Estimates for ideal, clean interfaces

With ML-estimated r2SCAN+rVV10, we obtain for the copper indium oxide (11-20)/strontium indate (001) interface an interfacial work of separation of 1.24 J/m^2.
With ML-estimated r2SCAN+rVV10, we obtain for P63/mmc Nb2AlC(0001) on Fd-3m ScNi2(111) an interfacial work of separation of 4.82 J/m^2.
With ML-estimated r2SCAN+rVV10, we obtain for Fm-3m PaAs(100) on Fm-3m TiN(100) an interfacial work of separation of 1.5 J/m^2.
With ML-estimated r2SCAN+rVV10, we obtain for the tungsten disilicide (110)/lanthanum hexaboride (111) interface an interfacial work of separation of 2.39 J/m^2.
Calculations on the ditantalum boride (001)/SrPd₂(110) interface with ML-estimated r2SCAN+rVV10 yield an interfacial work of separation of 3.53 J/m^2.
With ML-estimated r2SCAN+rVV10, we obtain for the copper diselenide (101)/YGe₃(010) interface an interfacial work of separation of 2.56 J/m^2.
With ML-estimated r2SCAN+rVV10, we obtain for the BaAg₂(011)/silver subfluoride (10-10) interface an interfacial work of separation of 2.12 J/m^2.
With ML-estimated r2SCAN+rVV10, we obtain for the trititanium aluminide (0001)/lithium sulfide (110) interface (remark: this method failed a lab check: work of separation) an interfacial work of separation of 1.3 J/m^2.